Estimated by a model fitted to DFT

At the ML-r2SCAN+rVV10 level, a NbAu2(10-10) [P6/mmm]/TlCl(110) [Pm-3m] junction (remark: this method failed a lab check: work of separation) shows a work of interfacial separation of 1.37 J m-2.